Estimates, from a fitted model

For each compound: ML-estimated bulk modulus [gigapascals]; ML-estimated formation enthalpy [eV/atom]; ML-estimated Debye temperature [K]
hexagonal Cd$_{0.7}$Bi$_{0.3}$ (P6$_3$/mmc), 41 -0.01 110
Zn$_{0.7}$Fe$_{0.3}$Se, 57 -0.70 250
Ru$_3$Pd$_5$, 230 0.06 390
YCr, 63 0.07 260
Al$_2$B$_{15}$W$_3$O$_{15}$, 190 -1.83 660
MgGeAs2, 63 -0.34 300
La$_3$CuSe$_2$O$_{11}$, 90 -2.36 360
S4CuIn2, 69 -0.64 250